Estimated by a model fitted to DFT

* rutile germanium oxide, vanadium diffusing interstitially, +2 charge state: ML-DFT-r2SCAN migration barrier 1.15 eV
* monoclinic HfO2 in P21/c, substitutional Zr on the Hf site directly beside Nb at a site normally held by Hf: ML-estimated HSE06 stabilization energy of the pair in Nb_Hf(+1) + Zr_Hf(0) → Nb_Hf–Zr_Hf(+1) 0 eV
* C, interstitial W with charge +2, diamond-cubic: ML-estimated r2SCAN migration barrier 3.17 eV
* α-quartz SiO2, N on the O sublattice in the first coordination shell of an extra O atom between lattice sites: ML-predicted HSE06 pair binding energy at total charge +2 1.85 eV
* diamond cubic Si in Fd-3m, extra Cr atom between lattice sites with Bi at a site normally held by Si as its nearest neighbour: ML-HSE06 binding energy (positive if they attract) (Bi_Si(+1) + Cr_i(+1) → Bi_Si–Cr_i(+2)) -0.31 eV
* zinc-blende SiGe, nearest-neighbor pair of interstitial F and a Sb_Ge substitution, an ordered alloy: estimated HSE06 energy released by the reaction Sb_Ge(+1) + F_i(-1) → Sb_Ge–F_i(0) 0.45 eV
* wurtzite AlN, nearest-neighbor pair of Mo substituting for Al and a B_Al substitution: ML-estimated HSE06 neutral-state association energy 0.34 eV
* bixbyite In2O3, nearest-neighbor pair of Y on the In site and a Fe_In substitution: estimated HSE06 (remark: shallow levels aren't counted) +1/0 charge-state transition energy above the VBM 0.57 eV
* InGaZnO4 in P2/m, substitutional Ca on the Ga site with a single Ga atom replacing Zn as its nearest neighbour, an ordered alloy: ML-HSE06 binding energy, neutral complex from neutral partners 2.9 eV
* 3C-SiC, F_Si-Sc_Si complex: ML-estimated HSE06 fixed-charge binding energy (q = +1) 1.76 eV
* monoclinic ZrO2 in P21/c, In atom occupying a Zr site paired with W in place of one Zr atom: ML-predicted HSE06 binding energy (positive if they attract) (Fermi level at the host's own trapped hole's level) 0.01 eV
* BN in F-43m, substitutional Ba on the B sublattice next to a N vacancy: ML-HSE06 binding energy of the -1 complex 4.46 eV
* tetragonal SrTiO3, Cu_Ti substitutional defect paired with a single N atom replacing O at nearest-neighbour distance: ML-HSE06 (remark: shallow levels aren't counted) transition level below conduction band (0/-3) 1.47 eV
* zinc-blende GaAs in F-43m, substitutional P on the Ga sublattice next to a Ga interstitial: ML-HSE06 (remark: shallow levels aren't counted) transition level above valence band (+3/+1) 0.33 eV
* rhombohedral LaAlO3, Ga on Al's site next to interstitial H: estimated HSE06 binding energy of the +1 complex 0.14 eV
* Ga2O3 in C2/m, diffusing B interstitials in charge state +1, β-phase: ML-r2SCAN diffusion barrier 1.28 eV
* bulk 2H-MoS2, W on the Mo sublattice adjacent to a single La atom replacing Mo: ML-predicted HSE06 neutral complex dissociation energy 0.07 eV
* zinc-blende CdTe, interstitial Ti atom with charge +2: surrogate r2SCAN migration barrier 1 eV
* rutile TiO2, 1NN complex of the Cu interstitial with the Al_Ti substitutional defect: ML-HSE06 (remark: shallow levels aren't counted) ε(+2/+1) above the valence band maximum 0.41 eV
* litharge-type SnO, O vacancy and Te substituting for O side by side: ML-HSE06 (remark: shallow levels aren't counted) CBM-referenced depth of ε(+2/0) 0.31 eV
* BAs in F-43m, -1 state of vacancy-assisted Y on B sites (with V_B), zinc-blende: surrogate r2SCAN long-range migration barrier 3.72 eV
* rutile SnO2, Zr_i carrying total charge +3: surrogate r2SCAN energy barrier for diffusion (excluding formation) 0.94 eV
* wurtzite GaN in P63mc, extra Fe atom between lattice sites adjacent to the Zn-on-Ga substitution: estimated HSE06 (remark: shallow levels aren't counted) thermodynamic +2/+1 level above the valence band 0.43 eV
* Hf0.5Zr0.5O2 in hafnia's polar orthorhombic form, with Hf and Zr in alternate (001) planes, 1NN complex of La on the Hf sublattice with a vacancy on the Hf sublattice: ML-HSE06 binding energy (positive if they attract) (Fermi level at the host's own trapped hole's level) 1.35 eV